Estimated by a model fitted to DFT

Antisite Ga on the Zn sublattice neighboring Fe substituting for Zn in InGaZnO4 (space group P2/m, #10) (alloy with ordered site occupancy) was studied in estimated HSE (remark: shallow levels aren't counted), where its charge-state transition level (2+/+) referenced to the VBM equals 1.76 eV.

Mg migration by the interstitial mechanism in La2O3 (space group P-3m1) (hexagonal, charge 0) was studied in surrogate HSE, where its migration barrier equals 0.97 eV.

Within ML-predicted HSE, Mn migration by the vacancy mechanism in Sc2O3 (space group Ia-3) (bixbyite, on Sc's site, paired with a vacancy of Sc, charge +1) is found to have a migration barrier of 2.97 eV.

Within estimated HSE, a F interstitial neighboring a substitutional Ge dopant in cubic diamond (C) (remark: shallow levels aren't counted) is found to have a charge-state transition level (0/-) under the CBM of 4.62 eV.

Within ML-predicted HSE, Te on S's site next to interstitial C in 2H-MoS2 (space group P63/mmc) is found to have a binding energy E_b (energy cost of separating the pair) for neutral pair from neutral constituents of 0.21 eV.

Al on Hf's site next to interstitial O in monoclinic HfO2 (space group P21/c) was studied in surrogate HSE (remark: shallow levels aren't counted), where its charge-state transition level (-/3-) referenced to the VBM equals 2.78 eV.

Migration of the C interstitial in AlAs (charge state +2) was studied in ML-predicted r²SCAN, where its migration barrier equals 0.92 eV.

Re on Si's site next to a vacancy of C in 4H-SiC (space group P63mc) was studied in ML-estimated HSE (remark: shallow levels aren't counted), where its charge-state transition level (2+/+) referenced to the VBM equals 0.64 eV.

Within estimated HSE, an O interstitial neighboring Zn substituting for Si in β-Si3N4 is found to have a binding energy E_b (energy cost of separating the pair) for Zn_Si′′ + O_i′′ -> (Zn_Si–O_i)′′′′ of -1.38 eV.

Within ML-estimated HSE, a C interstitial neighboring As substituting for Zn in ZnO (remark: shallow levels aren't counted) is found to have a charge-state transition level (3+/2+) referenced to the VBM of 0.98 eV.

Within estimated HSE, a C interstitial neighboring Ag substituting for Ge in argutite (GeO2) is found to have a binding energy E_b (energy cost of separating the pair) for Fermi level at the conduction band minimum of 1.34 eV.

Within ML-predicted HSE, Si substituting for P neighboring B substituting for In in InP (remark: shallow levels aren't counted) is found to have a charge-state transition level (2+/-) referenced to the VBM of 0.05 eV.

Within surrogate HSE, a Cu interstitial neighboring Lu substituting for Si in alpha-quartz SiO2 (space group P3221, #154) is found to have a binding energy E_b (energy cost of separating the pair) for Lu_Si′ + Cu_i• -> (Lu_Si–Cu_i)× of 1.58 eV.

A Fe interstitial neighboring antisite As on the Ga sublattice in GaAs was studied in estimated HSE, where its binding energy E_b (energy cost of separating the pair) for neutral pair from neutral constituents equals 0.52 eV.

Hf substituting for Ga neighboring Ag substituting for Ga in monoclinic Ga2O3 was studied in ML-predicted HSE, where its binding energy E_b (energy cost of separating the pair) for Ag_Ga• + Hf_Ga• -> (Ag_Ga–Hf_Ga)•• equals -0.2 eV.

Within estimated HSE, Mg substituting for Hf neighboring C substituting for Hf in zircon-type HfSiO4 (remark: shallow levels aren't counted) is found to have a charge-state transition level (2+/+) under the CBM of 6.91 eV.